{"formula": "Tb3V3AgBiPd23", "sg": "P-3m1", "xc": "ML-r2SCAN meta-GGA", "ħω_p (r²SCAN) [eV]": 2.44}
{"formula": "strontium platinum arsenide SrPt4As6", "sg": "C2/c", "case": "at 300 K", "xc": "ML-r2SCAN meta-GGA", "isotopically pure lattice thermal conductivity [W/m·K]": 9.6}
{"formula": "lanthanum copper selenide LaCuSe2", "sg": "P21/c", "case": "F substitutional on Se (FSe)", "xc": "ML-r2SCAN with HSE06 band edges", "remark": "further charges may be stable", "(+1/0) CTL above the VBM [eV]": 1.69}
{"formula": "TiPdIn2 intermetallic", "sg": "P4/mmm", "case": "(102) surface plane", "xc": "ML-r2SCAN meta-GGA", "E_vac − E_F [eV]": 4.32}